Surrogate-model predictions

At the ML-HSE06 level, the 1NN complex of an interstitial N atom with Sr substituting for Zr in zircon (ZrSiO4) shows a defect-pair binding energy for Sr_Zr(0) + N_i(+3) → Sr_Zr–N_i(+3) of 1.17 eV.
At the estimated HSE06 level, substitutional B on the Si sublattice paired with a Li interstitial in diamond cubic Si shows an association energy for B_Si(-1) + Li_i(+1) → B_Si–Li_i(0) of 0.34 eV.
At the ML-predicted HSE06 level, Hf on B's site next to Zn on B's site in zinc-blende BAs shows a Fermi-level-dependent binding energy at the conduction band's bottom of 0.4 eV.
At the ML-HSE06 level, the Cu_i defect next to C substituting for O in theta-Al2O3 shows a binding energy (positive if they attract) (between neutral defects) of 4.15 eV.
At the ML-predicted HSE06 level, Ta occupying one Zn site with one Ga atom in place of a host S atom as its nearest neighbour in zinc-blende ZnS (F-43m) shows a stabilization energy of the pair in Ga_S(-1) + Ta_Zn(+1) → Ga_S–Ta_Zn(0) of 1.12 eV.
At the ML-HSE06 level, a complex of zirconium substituting for gallium and interstitial cobalt in α-GaN shows a binding energy (positive if they attract) (Zr_Ga(+1) + Co_i(+1) → Zr_Ga–Co_i(+2)) of -0.33 eV.
At the estimated HSE06 level, Ta on the Ga sublattice in the first coordination shell of a single As atom replacing Ga in zinc-blende GaAs (F-43m) shows a pair binding energy (As_Ga(+1) + Ta_Ga(+2) → As_Ga–Ta_Ga(+3)) of -0.46 eV.
At the ML-HSE06 level, a nearest-neighbor pair of a phosphorus atom occupying a tellurium site and substitutional nickel on the cadmium sublattice in zinc-blende CdTe shows a neutral complex dissociation energy of 0.05 eV.
According to surrogate HSE06, a complex of P on the Ge site and a Cu_i interstitial in zinc-blende SiGe (an ordered alloy) has a reaction energy gain for P_Ge(+1) + Cu_i(+1) → P_Ge–Cu_i(+2) of -0.28 eV.
At the estimated HSE06 level, substitutional niobium on the yttrium sublattice paired with a hydrogen interstitial in cubic Y2O3 shows a binding energy at E_F = mid-gap of -0.09 eV.
According to ML-predicted HSE06, Sc at a site normally held by Si immediately neighbouring the Ca_C substitutional defect in 4H-SiC has a binding energy of the +3 complex of 2.03 eV.
At the estimated HSE06 level, Ti at a site normally held by Hf next to the Ta_Hf substitutional defect in monoclinic HfO2 shows a binding energy (positive if they attract) (Ta_Hf(-1) + Ti_Hf(-2) → Ta_Hf–Ti_Hf(-3)) of -0.31 eV.